Estimates, from a fitted model

Columns: ML-estimated thermal conductivity k [W/m·K]; ML-estimated volume per atom [Å³/atom]
Ce2Br5 = 0.81 31.6
HoLuLi2Cl8 = 1.13 23.9
LuH4Br3O11 = 1.19 13.04
Si4Ag12SnBi2O19 = 0.63 14.24
Mg6Eu11As12 (C2/m) = 1.65 26.7
Ba3Bi4S9 = 0.69 27.8
chalcopyrite manganese germanium diarsenide = 7.0 22.6
MoFeBr4 = 1.38 27.7
YbPS = 2.82 19.21
Pt2KBr5 = 0.98 28.9
TiPSe3 = 2.42 22.9
Ir2Na2O5 = 6.3 11.53
Sn3P4Rh (I-42m) = 3.62 20.7
Na2Ti0.87Ru0.13O3 = 2.22 12.68
AgScW2O8 = 1.99 12.27
Cd6K2Ge3Se13 = 0.76 27.7